# ML estimates for known or invented materials

Sr3Cu4Yb2H9 in Cmme by ML-r2SCAN+U -> ΔH_f -0.49 eV/atom
tetragonal Fe2Si3 in P-4c2 by ML-HSE06 -> ε_inf 22.2
monoclinic Mg2Ge2AsN3 in C2 by ML-r2SCAN -> direction-averaged coefficient of linear thermal expansion (CLTE) at 300 K 4.7 ppm/K
Al4Zn6In5Au10 in P2/c by ML-r2SCAN -> resistivity ρ at 300 K 17.3 μΩ cm